These calculated values have been blurred a little, so none is exact

* beta-gallium(III) oxide, defect pair of N on the O site and N on the O site: approximate HSE06 hybrid DFT binding energy of the complex for (N(O)–N(O))× from N(O)× + N(O)× (isolated defects minus complex) 2.02 eV
* diamond cubic silicon (space group Fd3̄m), defect pair of a substitutional C dopant and a substitutional Sb dopant: approximate HSE06 hybrid DFT binding energy of the complex for neutral defects (isolated defects minus complex) -0.09 eV
* monoclinic hafnia, defect pair of Sc on the Hf site and Sc on the Hf site: approximate HSE06 hybrid DFT (remark: the host may rearrange around Sc_Hf–Sc_Hf(+1); the host may rearrange around Sc_Hf(+1)) binding energy of the complex for (Sc(Hf)–Sc(Hf))• from Sc(Hf)× + Sc(Hf)• (isolated defects minus complex) 1.4 eV
* wurtzite gallium nitride (space group P6₃mc), defect pair of B on the Ga site and Si on the Ga site: approximate HSE06 hybrid DFT binding energy of the complex for (B(Ga)–Si(Ga))• from B(Ga)× + Si(Ga)• (isolated defects minus complex) 0.01 eV
* 4H-silicon carbide, defect pair of antisite C on the Si sublattice and F on the C site: approximate HSE06 hybrid DFT binding energy of the complex for neutral defects (isolated defects minus complex) 2.63 eV
* wurtzite aluminum nitride, defect pair of Li on the Al site and Ti on the Al site: approximate HSE06 hybrid DFT binding energy of the complex for (Li(Al)–Ti(Al))× from Li(Al)′ + Ti(Al)• (isolated defects minus complex) 0.94 eV
* zinc-blende indium phosphide, defect pair of O on the P site and Sn on the In site: approximate HSE06 hybrid DFT binding energy of the complex for neutral defects (isolated defects minus complex) 1.33 eV
* theta-aluminum oxide (space group C2/m), defect pair of Hf on the Al site and H in an interstitial position: approximate HSE06 hybrid DFT binding energy of the complex for neutral defects (isolated defects minus complex) 4.05 eV
* monoclinic HZO (space group Pc), defect pair of Ta on the Hf site and H in an interstitial position, ordered alloy structure: approximate HSE06 hybrid DFT binding energy of the complex for (Ta(Hf)–Hᵢ)•• from Ta(Hf)• + Hᵢ• (isolated defects minus complex) -0.39 eV